compound	space group	functional	result
Be3P4O13	C2/c	ML-HSE06	estimated E_g^SOC 8.19 eV
Pb3Ti9Ca2O23	P2221	ML-r2SCAN+U	negative ratio of transverse to axial strain 0.294